# ML estimates for possibly hypothetical materials

We ran ML-r2SCAN on Ba3CuTi2O8 in C2/m and found that its mean vibrational frequency is 303 cm-1.

When NdMoF6 in P-42_1m is calculated with ML-r²SCAN+U, the incompressibility K is 72 GPa.

We ran ML-r2SCAN on Gd2NbO4(PO4) in I-4m2 and found that its spin-wave bandwidth is 0.203 meV.

When Cr2H17C23N4O3 in P-1 is calculated with ML-r²SCAN+SOC, the SOC-induced spin-splitting parameter α (conduction band) is 0.0000 eV Å.